Approximate values from a learned model (not simulated directly):

KAuPd6 [P4/mmm], (201) surface
functional: ML-DFT-r2SCAN
work function: 4.0 eV